Values estimated by a neural network for materials that may not exist (not first-principles results)

amorphous SbTeS (atomic ratio Sb:Te:S = 46:46:8) by ML-r2SCAN+rVV10 (remark: a learned potential made the glass) → dens. 5.70 g/cm^3
FeZrSiB glass (atomic ratio Fe:Zr:Si:B = 61:11:18:10) by ML-r2SCAN meta-GGA (remark: a learned potential made the glass) → dens. 6.71 g/cm^3
amorphous GeTeSe (atomic ratio Ge:Te:Se = 34:31:35) by ML-r2SCAN+rVV10 (remark: a learned potential made the glass) → dens. 4.82 g/cm^3
amorphous Zn84Fe9Ge7 oxide by ML-r2SCAN+rVV10 (remark: a learned potential made the glass) → dens. 5.41 g/cm^3
amorphous Te–La–O (22.7 at.% Te, 12.8 at.% La and 64.5 at.% O) by ML-r2SCAN+rVV10 (remark: a learned potential made the glass) → dens. 5.62 g/cm^3
CoLaZrSi glass (atomic ratio Co:La:Zr:Si = 60:15:8:17) by ML-r2SCAN meta-GGA (remark: a learned potential made the glass) → dens. 7.22 g/cm^3
amorphous Al–Si–O–N (24.5 at.% Al, 14.4 at.% Si, 52.6 at.% O and 8.6 at.% N) by ML-r2SCAN+rVV10 (remark: a learned potential made the glass) → dens. 2.90 g/cm^3
amorphous Ti–Sc–Hf–Si–O (19.8 at.% Ti, 8 at.% Sc, 4.9 at.% Hf, 2.1 at.% Si and 65.3 at.% O) by ML-r2SCAN+rVV10 (remark: a learned potential made the glass) → dens. 4.69 g/cm^3
amorphous Al–Y–O (37.2 at.% Al, 2.8 at.% Y and 60 at.% O) by ML-r2SCAN+rVV10 (remark: a learned potential made the glass) → dens. 3.35 g/cm^3
amorphous CN (atomic ratio C:N = 74:26) by ML-r2SCAN meta-GGA (remark: a learned potential made the glass) → dens. 3.89 g/cm^3
amorphous Sn–Ga–In–Zn–O (21.2 at.% Sn, 6.8 at.% Ga, 6.8 at.% In, 1.1 at.% Zn and 64 at.% O) by ML-r2SCAN+rVV10 (remark: a learned potential made the glass) → dens. 6.45 g/cm^3
amorphous La78Si22 oxide by ML-r2SCAN+rVV10 (remark: a learned potential made the glass) → dens. 5.68 g/cm^3
amorphous Sb59Te27S14 by ML-r2SCAN+rVV10 (remark: a learned potential made the glass) → dens. 5.67 g/cm^3
amorphous GeSiSe (atomic ratio Ge:Si:Se = 28:6:66) by ML-r2SCAN+rVV10 (remark: a learned potential made the glass) → dens. 3.99 g/cm^3
amorphous GeSeS (atomic ratio Ge:Se:S = 31:32:37) by ML-r2SCAN+rVV10 (remark: a learned potential made the glass) → dens. 3.38 g/cm^3
amorphous Si–Al–O–N (25.1 at.% Si, 13.5 at.% Al, 43.6 at.% O and 17.8 at.% N) by ML-r2SCAN+rVV10 (remark: a learned potential made the glass) → dens. 2.77 g/cm^3